Approximate values from a learned model for possibly hypothetical materials (not calculations).

Crystal	Symmetry	Method	Result
tetragonal Mn6AlGe	P4/mmm, #123	ML-r2SCAN	estimated band gap 0.00 eV
amorphous Sb27Si16As9Se27S21	-	an ML model of a learned potential	mass density ρm 3.90 g/cm3